Machine-learning estimates, not calculations

We ran ML-estimated r2SCAN+rVV10 on R-3c TeO3(01-12) on Pm-3m PbTiO3(100) and found that its work per unit area to separate the interface into two free surfaces is 1.2 J m-2. We ran ML-estimated r2SCAN+rVV10 on Pm-3n Nb3Te(110) on F-43m ScNiBi(110) (remark: this method failed a lab check: work of separation) and found that its work per unit area to separate the interface into two free surfaces is 3 J m-2. When a hexagonal Co (0001)/cubic Ir3Ge7 (100) stack is calculated with ML-estimated r2SCAN+rVV10, the work per unit area to separate the interface into two free surfaces is 3.1 J m-2. When a hexagonal Cr2AlC (10-10)/tetragonal Sn (110) stack is calculated with ML-estimated r2SCAN+rVV10, the work per unit area to separate the interface into two free surfaces is 1.7 J m-2. When I4/mmm In(110) on Pm-3m Mg3NF3(100) is calculated with ML-estimated r2SCAN+rVV10 (remark: this method failed a lab check: work of separation), the work per unit area to separate the interface into two free surfaces is 0.5 J m-2. When Cmcm BaPd(010) on R-3m Bi2Te2S(0001) is calculated with ML-estimated r2SCAN+rVV10 (remark: this method failed a lab check: work of separation), the work per unit area to separate the interface into two free surfaces is 0.8 J m-2. We ran ML-estimated r2SCAN+rVV10 on the Mo-terminated Mo3Si (110)/Sr (001) interface (remark: this method has passed no lab check, and failed one on pairs that react) and found that its reversible work per unit area to separate the interface into two free surfaces is 2.3 J m-2. We ran ML-estimated r2SCAN+rVV10 on an α-B6O (10-11)/orthorhombic SnS (100) stack and found that its work per unit area to separate the interface into two free surfaces is 1.6 J m-2.